Surrogate-model predictions

{"compound": "hexagonal MnAs(10-10)/monoclinic InGa3N4(010) [wurtzite (11-20)]", "method": "ML-estimated r2SCAN+rVV10", "remark": "this method failed a lab check: work of separation", "work of separation [J/m^2]": 1.5}
{"compound": "Mn5Si3-type Y5Si3(0001)/cubic Na2Se(111)", "method": "ML-estimated r2SCAN+rVV10", "remark": "this method failed a lab check: work of separation", "work of separation [J/m^2]": 1}
{"compound": "rhombohedral MoB2(10-14)/tetragonal YSi2(101)", "method": "ML-estimated r2SCAN+rVV10", "work of separation [J/m^2]": 2.7}
{"compound": "Pm-3m TbZn(100) on Fm-3m KCl(100)", "method": "ML-estimated r2SCAN+rVV10", "remark": "this method failed a lab check: work of separation", "work of separation [J/m^2]": 0.3}